Properties predicted by machine learning (not first-principles results).

Compound  Method  Remark  Density [g/cm³]
amorphous Si62Mg29Ta9 oxynitride with 37% N  ML-r2SCAN+rVV10  a learned potential made the glass  3.54
amorphous Ti39Nb61  ML-DFT (r2SCAN)  a learned potential made the glass  6.89
melt-quenched amorphous Al<sub>2</sub>O<sub>3</sub>-Nb<sub>2</sub>O<sub>5</sub> (molar ratio 91:9)  ML-r2SCAN+rVV10  a learned potential made the glass  3.44
melt-quenched amorphous ZrO<sub>2</sub>–La<sub>2</sub>O<sub>3</sub>–Al<sub>2</sub>O<sub>3</sub> (72.6 mol% ZrO<sub>2</sub>, 20.4 mol% La<sub>2</sub>O<sub>3</sub>, 7 mol% Al<sub>2</sub>O<sub>3</sub>)  ML-r2SCAN+rVV10  a learned potential made the glass  5.55
amorphous Cu65Zr23La6Mg6 oxide  ML-r2SCAN+rVV10  a learned potential made the glass  5.59
melt-quenched amorphous Sb<sub>62</sub>Si<sub>38</sub>  ML-r2SCAN+rVV10  a learned potential made the glass  5.10
melt-quenched amorphous Ge<sub>38</sub>Se<sub>34</sub>Te<sub>28</sub>  ML-r2SCAN+rVV10  a learned potential made the glass  4.87
melt-quenched amorphous Sc<sub>64</sub>Se<sub>36</sub>  ML-r2SCAN+rVV10  a learned potential made the glass  3.99
melt-quenched amorphous Ta<sub>2</sub>O<sub>5</sub>–Nb<sub>2</sub>O<sub>5</sub>–HfO<sub>2</sub> (65.1 mol% Ta<sub>2</sub>O<sub>5</sub>, 18.3 mol% Nb<sub>2</sub>O<sub>5</sub>, 16.5 mol% HfO<sub>2</sub>)  ML-r2SCAN+rVV10  a learned potential made the glass  6.92
melt-quenched amorphous P<sub>2</sub>O<sub>5</sub>-SrO (molar ratio 61.3:38.7)  ML-r2SCAN+rVV10  a learned potential made the glass  3.06
amorphous Si50N32P9In9 oxide  ML-r2SCAN+rVV10  a learned potential made the glass  2.97
melt-quenched amorphous HfO<sub>2</sub>-ZrO<sub>2</sub>-SiO<sub>2</sub>-Bi<sub>2</sub>O<sub>3</sub> (molar ratio 79.4:10.3:7.2:3.1)  ML-r2SCAN+rVV10  a learned potential made the glass  8.60
melt-quenched amorphous Ge<sub>0.84</sub>Ga<sub>0.16</sub>O<sub>0.94</sub>N<sub>0.65</sub>  ML-r2SCAN+rVV10  a learned potential made the glass  4.59
amorphous Al67Hf17Zr16 oxide  ML-r2SCAN+rVV10  a learned potential made the glass  4.95
melt-quenched amorphous Zr<sub>78</sub>N<sub>22</sub>  ML-DFT (r2SCAN)  a learned potential made the glass  6.44
amorphous Sb51Sn49 oxide  ML-r2SCAN+rVV10  a learned potential made the glass  6.15
amorphous La47Ta37Al16 oxide  ML-r2SCAN+rVV10  a learned potential made the glass  6.70
melt-quenched amorphous Te<sub>50</sub>As<sub>44</sub>Sb<sub>6</sub>  ML-r2SCAN+rVV10  a learned potential made the glass  5.43
melt-quenched amorphous Nb<sub>2</sub>O<sub>5</sub>–PbO–Bi<sub>2</sub>O<sub>3</sub> (43.7 mol% Nb<sub>2</sub>O<sub>5</sub>, 51.9 mol% PbO, 4.4 mol% Bi<sub>2</sub>O<sub>3</sub>)  ML-r2SCAN+rVV10  a learned potential made the glass  6.04
melt-quenched amorphous S<sub>70</sub>Te<sub>25</sub>Ge<sub>5</sub>  ML-r2SCAN+rVV10  a learned potential made the glass  3.30
amorphous Fe48B23W29  ML-DFT (r2SCAN)  a learned potential made the glass  11.85
melt-quenched amorphous Ge<sub>44</sub>Se<sub>29</sub>As<sub>27</sub>  ML-r2SCAN+rVV10  a learned potential made the glass  4.87
melt-quenched amorphous Ta<sub>0.69</sub>Si<sub>0.31</sub>O<sub>1.88</sub>N<sub>0.31</sub>  ML-r2SCAN+rVV10  a learned potential made the glass  6.35
amorphous Ga11Se81S8  ML-r2SCAN+rVV10  a learned potential made the glass  4.17